Estimates, from a fitted model

Each compound, then its ML-estimated E_g [eV]
Ag₂B₈S₁₃ is 2.79
MgS₇Sb₄ is 1.56
MgRbScTe₃ is 1.69
CaZrPr₀.₁B₁.₉O₆ is 5.95
InSb2Se4Cl is 1.37
Cs₂Te₅Zr₂ is 0.70
Fe1.98Cu0.02O3 is 2.19
Sb₂Se₂.₉₃S₀.₀₇ is 1.15
Rb0.1K1.9FeS2 is 1.72
Ga₁.₇Au₀.₃NiO₄ is 2.84
Tl₀.₉₆Rb₀.₀₄CuSbSe₃ is 0.99
Tl₀.₁₅In₀.₈₅TeF is 1.75
GeRhTe is 0.80
Cu₆MnO₈ is 1.30
Ni3O4 is 1.51
BaCdGeSe₄ is 2.55